Machine-learning estimates for possibly hypothetical materials

When cubic MoCoHfPd [F-43m, cubic] is calculated with ML-DFT-r2SCAN, the formation energy is -0.14 eV/atom.